# Approximate values from a learned model for materials that may not exist (not first-principles results)

Bi2 Ge1 O5 (space group Cmc2₁) by ML-DFT (r2SCAN) -> ionic permittivity 27.2
SrCrO(BO3) (space group Pnma) by ML-r²SCAN+U and HSE06 -> ionic permittivity 6.0
Zn₂Cu₂H₁₂C₂₁O₁₆ (space group R-3) by ML-DFT (r2SCAN) -> ionic permittivity 1.82
GeMnO3 (space group Pm-3m) by ML-r²SCAN+U and HSE06 -> ionic permittivity 24.3
Cd2 Mn1 Se3 (space group Imm2) by ML-r²SCAN and r²SCAN+rVV10 -> ionic permittivity 3.05
CuMg2GaSe4 (space group I-42m) by ML-DFT (r2SCAN) -> ionic permittivity 2.41
Y3Be3Al7V6O33 (space group Pca21) by ML-DFT (r2SCAN) -> ionic permittivity 7.5
Al1 F17 La2 Sn2 (space group R-3c) by ML-DFT (r2SCAN) -> ionic permittivity 4.13
C20H18OS (space group P21) by ML-r²SCAN and r²SCAN+rVV10 -> ionic permittivity 0.55
Ba1 Hg1 Te2 (space group Pmn2₁) by ML-DFT (r2SCAN) -> ionic permittivity 9.4
ZnTe5W3Se6 (space group C2/m) by ML-r²SCAN and r²SCAN+rVV10 -> ionic permittivity 1.72
Ca1 O12 V3 Y4 (space group P-1) by ML-r²SCAN+U and HSE06 -> ionic permittivity 19.0